Machine-learning estimates for possibly hypothetical materials (not first-principles results).

Mn in the Ti matrix (T = 600 K)
functional: ML-r2SCAN
free energy of grain boundary segregation: -0.2 eV

Y in the Cu matrix (T = 700 K)
functional: ML-r2SCAN
free energy of grain boundary segregation: -1.4 eV

B in the Al matrix (T = 450 K)
functional: ML-r2SCAN
free energy of grain boundary segregation: -0.9 eV

C in Mo at 600 K
functional: ML-r2SCAN
free energy of grain boundary segregation: -2.3 eV